# Predictions of a model fitted to DFT

According to ML-r2SCAN meta-GGA, Ca2La3Rh10 [P-31m] has a spectral reflectance R(λ) at 550 nm of 59.2 %.
According to ML-r2SCAN meta-GGA, Ba2Mg4PdSi3 [P-4m2] has a spectral reflectance R(λ) at 550 nm of 45.3 %.
At the ML-r2SCAN meta-GGA level, yttrium lanthanum gallium boride (Y$_{2}$La$_{6}$GaB) [Ama2] shows a spectral reflectance R(λ) at 550 nm of 62.7 %.
At the ML-r2SCAN meta-GGA level, BaLaPd2P2 [P63/mmc] shows a spectral reflectance R(λ) at 550 nm of 36.7 %.
At the ML-r2SCAN meta-GGA level, intermetallic FeAu$_{3}$Zn$_{4}$ [R$\bar{3}$m] shows a spectral reflectance R(λ) at 550 nm of 66.1 %.
At the ML-r2SCAN meta-GGA level, strontium palladium arsenide (Sr$_{3}$Pd$_{2}$As$_{4}$) [C2/m] shows a spectral reflectance R(λ) at 550 nm of 41.3 %.
At the ML-r2SCAN meta-GGA level, intermetallic BaPt$_{2}$Au$_{4}$ [I4/mmm] shows a spectral reflectance R(λ) at 550 nm of 50.8 %.
According to ML-r2SCAN meta-GGA, Pd12Rh3Ga [P4/mmm] has a spectral reflectance R(λ) at 550 nm of 69.9 %.
According to ML-r2SCAN meta-GGA, intermetallic V$_{6}$TcRu [I4/mmm] has a spectral reflectance R(λ) at 550 nm of 60.2 %.
According to ML-r2SCAN meta-GGA, intermetallic Au$_{8}$GaSn$_{2}$ [C2/m] has a spectral reflectance R(λ) at 550 nm of 73.4 %.
According to ML-r2SCAN meta-GGA, Sc3P [I-4] has a spectral reflectance R(λ) at 550 nm of 44.7 %.
According to ML-r2SCAN meta-GGA, La2NiGa3 [P63/mmc] has a spectral reflectance R(λ) at 550 nm of 58.9 %.
According to ML-r2SCAN meta-GGA, Al4Zn8FeIr3Ru2 [P4/mmm] has a spectral reflectance R(λ) at 550 nm of 52.0 %.
At the ML-r2SCAN meta-GGA level, lanthanum niobium gallium boride (LaNb$_{3}$Ga$_{2}$B$_{4}$) [Pmmm] shows a spectral reflectance R(λ) at 550 nm of 50.9 %.
According to ML-r2SCAN meta-GGA, Hf$_{7}$AlGe$_{8}$Pd$_{4}$Pt$_{4}$ [Cm] has a spectral reflectance R(λ) at 550 nm of 49.5 %.
According to ML-r2SCAN meta-GGA, intermetallic Rb$_{2}$ZnAg$_{12}$Sn$_{4}$ [I4/mmm] has a spectral reflectance R(λ) at 550 nm of 61.1 %.